| compound | space group | method | result |
|---|---|---|---|
| C12H44Br12In2N6O4 | P-1 | ML-r2SCAN+rVV10 shifted to the HSE06 gap | long-wavelength birefringence 0.0269 |
| BaGdAl2Si | Imm2 | ML-DFT-r2SCAN | smallest principal value of unscreened ħω_p 1.64 eV |
| BiScSe | P213 | ML-DFT-r2SCAN | zero-point energy 24.2 meV atom⁻¹ |
| Si11Ge4Mo6Ru4 | P-6m2 | ML-DFT-r2SCAN | solar energy absorption of an opaque layer 51.9 % |
| FeThSbO6 | P42nm | ML-r2SCAN+U | phonon contribution to the Helmholtz free energy (T = 600 K) -49 meV atom⁻¹ |
| Nb2GeSb | Pmn21 | ML-DFT-r2SCAN | ρ 8.25 g cm⁻³ |
| C26H18Br4CuN4O2 | P-1 | ML-r2SCAN+rVV10 | atomization energy per atom 5.15 eV/atom |
| Li2Fe3AgRh4Cl2O11 | P-1 | ML-r2SCAN+U | elastic modulus (E) 101 GPa |
| CdBi2ScO6 | R3 | ML-DFT-r2SCAN | in-plane (ab) electron effective mass 2.08 m_e |
| Si3H4FeO5 | Pc | ML-r2SCAN+U+rVV10 | mean-field ordering temperature 5.4 K |
| GdPd2Ga | Fm-3m | ML-DFT-r2SCAN | imaginary permittivity ε″ at 633 nm 7.1 |
| Sc6FeRh2 | P-62m | ML-DFT-r2SCAN | imaginary permittivity ε″ at 633 nm 17.6 |
| SrCaHf2O6 (231) | I4/m | ML-DFT-r2SCAN | mean in-plane tensile surface stress 0.77 N/m |
| Sc8P4Se3S | R-3m | ML-DFT-r2SCAN | width of the energy range where the principal components of Re ε differ in sign 0.009 eV |
| La3NbO7 | Cmcm | ML-DFT-r2SCAN | largest ω_LO among the polar modes 743 cm^-1 |
| C2221 BaNb2O6(001) on Fm-3m SrO(100) | - | ML-r2SCAN+rVV10 | interfacial dipole energy 1.75 eV |